{"compound": "ZnAl₂GeP₄", "space_group": "No. 121", "system": "temperature: 300", "method": "ML-r2SCAN", "mean lattice thermal conductivity with one isotope of each element at 300 K by the Boltzmann equation in r2SCAN [W/(m K)]": 40}
{"compound": "MgAu₂HfO₄", "space_group": "No. 13", "method": "ML-r2SCAN", "estimated band gap [eV]": 1.83}
{"compound": "Y₂Co₅Si₄", "space_group": "No. 69", "method": "ML-r2SCAN", "shear modulus [GPa]": 87}
{"compound": "KCa3TlCl8", "space_group": "P21/m", "method": "ML-r²SCAN+rVV10", "mean electron mass [m_e]": 1.62}
{"compound": "β-Al1.5In0.5O3/β-In0.25Ga1.75O3 on β-Ga2O3(010)", "method": "an ML model of a dielectric-dependent hybrid+SOC", "remark": "this method failed a lab check", "hole barrier from the first layer into the second [eV]": -0.19}
{"compound": "junction between GaAs₁₋ₓPₓ (x = 0.3125) and MgS₁₋ₓSeₓ (x = 0.125) on a (001) GaAs substrate", "method": "ML-HSE06+SOC", "remark": "this method failed a lab check", "hole barrier from the first layer into the second [eV]": 2.28}
{"compound": "DyCrSe₃", "space_group": "No. 62", "system": "300 K", "method": "ML-r²SCAN+rVV10", "isotopically pure lattice thermal conductivity [W/(m K)]": 2.58}
{"compound": "NiHf2O5", "space_group": "P-1", "method": "ML-r²SCAN+U and HSE06", "static permittivity": 16.1}
{"compound": "(112̄0) Pt₂In₃ surface", "space_group": "No. 164", "method": "ML-r2SCAN", "work function [eV]": 4.55}
{"compound": "(0001) Ra₃(AsO₄)₂ surface", "space_group": "No. 164", "method": "ML-r2SCAN", "surface energy [J/m2]": 0.46}
{"compound": "AgCuS (silver copper sulfide)", "space_group": "No. 62", "system": "substitutional Sm impurity at the Ag site, under the most favorable growth conditions for the defect", "method": "ML-r²SCAN with HSE06 band edges", "remark": "further charges may be stable", "formation energy with Fermi level in mid gap [eV]": 3.08}
{"compound": "(1 0 4) BaRuSnP surface", "space_group": "No. 129", "method": "ML-r²SCAN+rVV10", "surface energy [J/m2]": 0.89}
{"compound": "SrHfTeO₆", "space_group": "No. 163", "method": "ML-r2SCAN", "estimated band gap [eV]": 3.75}
{"compound": "Ta3In on amorphous HfO2 with 4.5 O/nm² between them", "method": "ML-r2SCAN", "remark": "a learned potential made the glass", "unrelaxed work of separation [J/m²]": 2.73}
{"compound": "CrCo5", "space_group": "P-62m", "method": "ML-r2SCAN", "energy of formation [eV/atom]": 0.14}
{"compound": "indium phosphide (110)–Nb₃In interface", "method": "ML-r²SCAN with HSE06 band edges", "remark": "this method failed a lab check", "electron barrier [eV]": 0.32}
{"compound": "amorphous Mg₀.₅₂Ta₀.₄₈O₁.₇₂", "method": "ML-r²SCAN with HSE06's shift", "remark": "a learned potential made the glass; this method failed a lab check", "estimated Tauc gap [eV]": 4.96}
{"compound": "amorphous P73Ta6B16Ge5", "method": "ML-r2SCAN", "remark": "a learned potential made the glass", "density [g/cm³]": 4.11}
{"compound": "Co₃SiN₄", "space_group": "No. 31", "method": "ML-r2SCAN", "estimated band gap [eV]": 0.00}
{"compound": "AlGaN₂(0001̄)–CaMg₂ interface", "method": "ML-r²SCAN with HSE06 band edges", "remark": "this method failed a lab check", "electron barrier [eV]": 1.80}
{"compound": "MgPtSn₂", "space_group": "No. 166", "method": "ML-r2SCAN", "shear modulus [GPa]": 23.0}
{"compound": "junction between SrSnₓGe₁₋ₓO₃ (x = 0.75) and silver niobate on a (001) PbZr₀.₇₅Ti₀.₂₅O₃ substrate", "method": "an ML model of a dielectric-dependent hybrid+SOC", "remark": "this method failed a lab check", "electron barrier from the first layer into the second [eV]": -0.30}
{"compound": "Pt alloyed with Cd (T = 800 K)", "method": "ML-r2SCAN", "free energy of segregation to grain boundaries [eV]": -0.19}
{"compound": "In5P18", "space_group": "P3m1", "method": "ML-r²SCAN+rVV10", "estimated band gap [eV]": 0.00}
{"compound": "LiInF₄", "space_group": "No. 60", "system": "substitutional N impurity at the F site, under the most favorable growth conditions for the defect", "method": "ML-r²SCAN with HSE06 band edges", "remark": "further charges may be stable", "formation energy with Fermi level in mid gap [eV]": 3.05}
{"compound": "beryllium telluride (001)–copper monotelluride interface", "method": "ML-r²SCAN with HSE06 band edges", "remark": "this method failed a lab check", "electron barrier [eV]": 2.14}
{"compound": "junction between silver tantalate and LaAlₓIn₁₋ₓO₃ (x = 0.75) on a (001) NaTa₀.₅Sb₀.₅O₃ substrate", "method": "an ML model of a dielectric-dependent hybrid+SOC", "remark": "this method failed a lab check", "hole barrier from the first layer into the second [eV]": 0.83}
{"compound": "Fe5Pt3", "space_group": "P4/mmm", "system": "(110) surface", "method": "ML-r2SCAN", "work function [eV]": 4.81}
{"compound": "(0 0 1) gamma-calcium orthogermanate surface", "system": "from the bulk band edges", "method": "ML-r2SCAN", "ionization energy [eV]": 5.68}
{"compound": "(0 0 1) Pb₃BiTe₂ surface", "space_group": "No. 139", "method": "an ML model of the study of adsorption in HSE06+D4 (starting from r²SCAN's structures)", "adsorption energy of CO by HSE06+D4 [eV]": -0.18}
{"compound": "Cu alloyed with Cd (T = 500 K)", "method": "ML-r2SCAN", "free energy of segregation to grain boundaries [eV]": -0.51}
{"compound": "USbS4", "space_group": "C2/m", "method": "ML-r²SCAN+rVV10", "bulk modulus [GPa]": 30.5}